Estimated by a model fitted to DFT

ML-HSE06 hybrid DFT gives the N_{O}–K_{i} complex in B1 MgO (remark: shallow levels aren't counted) a transition level above valence band (+4/+2) of 0.07 eV.
surrogate HSE06 hybrid DFT gives vanadium (V, which isn't a vacancy) on Si's site next to interstitial Cr in 4H-SiC (P63mc) (remark: shallow levels aren't counted) a transition level above valence band (+1/0) of 1.69 eV.
surrogate r2SCAN meta-GGA gives Ru migration by the interstitial mechanism in InP (F-43m) (zinc-blende, charge 0) a migration barrier of 0.92 eV.
surrogate HSE06 hybrid DFT predicts that the Ga_{Zn}–W_{Ga} complex in ZnGaInO4 (P2/m) (alloy in an ordered configuration) has a binding energy (positive if they attract) (Fermi level at mid-gap) of -0.97 eV.
ML-HSE06 hybrid DFT predicts that As on Si's site next to Be on Ge's site in zinc-blende SiGe (F-43m) (an ordered alloy) has a binding energy (positive if they attract) (between neutral defects) of 2.06 eV.
ML-predicted HSE06 hybrid DFT gives the Fe_{i}–K_{i} complex in diamond cubic Si a binding energy (positive if they attract) (Fermi level at the conduction band's bottom) of 0.19 eV.
ML-predicted HSE06 hybrid DFT predicts that Mg on Ti's site next to Te on O's site in anatase TiO2 (I41/amd) (remark: shallow levels aren't counted) has a transition level above valence band (0/-2) of 2.34 eV.
estimated r2SCAN meta-GGA predicts that diffusion of interstitial Hf in tetragonal ZrO2 (+2 charge state) has a migration barrier of 2.17 eV.
ML-estimated HSE06 hybrid DFT gives the Br_{Te}–H_{i} complex in zinc-blende CdTe (F-43m) (remark: shallow levels aren't counted) a transition level above valence band (+2/0) of 0.88 eV.
estimated HSE06 hybrid DFT predicts that the F_{O}–Zn_{Si} complex in sinoite (Si2N2O) (remark: shallow levels aren't counted) has a transition level below conduction band (-1/-3) of 0.86 eV.
ML-predicted HSE06 hybrid DFT gives Sn on Si's site next to interstitial H in HfSiO4 (I41/amd) a binding energy (positive if they attract) (Sn_Si(0) + H_i(+1) → Sn_Si–H_i(+1)) of 0.2 eV.
surrogate HSE06 hybrid DFT gives the In_{Si}–O_{N} complex in beta-Si3N4 (remark: shallow levels aren't counted) a transition level above valence band (0/-2) of 4.57 eV.
estimated HSE06 hybrid DFT predicts that Li on Ga's site next to interstitial Cu in β-Ga2O3 (C2/m) has a binding energy (positive if they attract) (Li_Ga(-1) + Cu_i(+2) → Li_Ga–Cu_i(+1)) of 2.34 eV.
ML-HSE06 hybrid DFT gives diffusion of interstitial W in zinc-blende ZnS (+4 charge state) a migration barrier of 1.55 eV.
ML-predicted HSE06 hybrid DFT predicts that Ca on Ge's site next to Zr on Ge's site in rutile GeO2 (P42/mnm) has a binding energy (positive if they attract) (Ca_Ge(-1) + Zr_Ge(0) → Ca_Ge–Zr_Ge(-1)) of 0.23 eV.
ML-estimated HSE06 hybrid DFT predicts that the C_{N}–Ti_{Ga} complex in wurtzite GaN (remark: shallow levels aren't counted) has a transition level below conduction band (+1/0) of 3.09 eV.
ML-estimated HSE06 hybrid DFT gives the Al_{Hf}–Se_{O} complex in ordered Hf0.5Zr0.5O2 (Pc) (alloy in an ordered configuration) (remark: shallow levels aren't counted) a transition level above valence band (+1/-1) of 2.2 eV.
ML-HSE06 hybrid DFT gives Si on O's site next to interstitial N in tetragonal SrTiO3 (I4/mcm) a binding energy (positive if they attract) (Si_O(0) + N_i(-1) → Si_O–N_i(-1)) of 0.94 eV.
estimated r2SCAN meta-GGA gives diffusion of the Br_{O}-Vac_{O} complex in monoclinic HfO2 (+3 charge state) a migration barrier of 2.3 eV.
estimated HSE06 hybrid DFT gives the B_{W}–Nb_{W} complex in tungstenite (WS2) (P63/mmc) a binding energy (positive if they attract) (between neutral defects) of 0.31 eV.
ML-estimated HSE06 hybrid DFT predicts that the Cd_{Al}–Mg_{Al} complex in alpha-Al2O3 (R-3c) has a binding energy (positive if they attract) (Cd_Al(+1) + Mg_Al(+1) → Cd_Al–Mg_Al(+2)) of 0.06 eV.
estimated HSE06 hybrid DFT predicts that the Ag_{In}–Vac_{In} complex in bixbyite In2O3 has a binding energy (positive if they attract) (Ag_In(-1) + v_In(0) → Ag_In–v_In(-1)) of 1.21 eV.
surrogate HSE06 hybrid DFT predicts that the As_{N}–Si_{N} complex in 2H-AlN (remark: shallow levels aren't counted) has a transition level above valence band (+5/+3) of 0.01 eV.
ML-estimated HSE06 hybrid DFT gives Mg on Zn's site next to N on Te's site in ZnTe (F-43m) a binding energy (positive if they attract) (Mg_Zn(0) + N_Te(-1) → Mg_Zn–N_Te(-1)) of 0.51 eV.
ML-predicted HSE06 hybrid DFT predicts that the B_{Sc}–K_{i} complex in cubic Sc2O3 (Ia-3) (remark: shallow levels aren't counted) has a transition level above valence band (-1/-2) of 5.67 eV.
ML-predicted HSE06 hybrid DFT gives Cl on O's site next to interstitial Mn in wurtzite ZnO (P63mc) (remark: shallow levels aren't counted) a transition level above valence band (+3/+2) of 1.04 eV.
ML-predicted HSE06 hybrid DFT predicts that the Y_{O}–Li_{i} complex in bixbyite Y2O3 has a binding energy (positive if they attract) (Fermi level at the conduction band's bottom) of 0.68 eV.
estimated r2SCAN meta-GGA gives S migration by the interstitial mechanism in AlAs (F-43m) (zinc-blende, charge 0) a migration barrier of 1.12 eV.
estimated HSE06 hybrid DFT predicts that the C_{O}–Li_{i} complex in tetragonal SnO (remark: shallow levels aren't counted) has a transition level below conduction band (+5/+1) of 0.61 eV.
surrogate HSE06 hybrid DFT predicts that the Ba_{W}–O_{Se} complex in 2H-WSe2 (P63/mmc) (remark: shallow levels aren't counted) has a transition level above valence band (-1/-2) of 0.88 eV.
estimated HSE06 hybrid DFT predicts that the Vac_{Ga}–K_{i} complex in zinc-blende GaP (remark: shallow levels aren't counted) has a transition level below conduction band (-1/-2) of 1.68 eV.
ML-predicted HSE06 hybrid DFT predicts that Mg on Ga's site next to interstitial O in zinc-blende GaAs (F-43m) has a binding energy (positive if they attract) (Fermi level at the valence band's top) of 0.3 eV.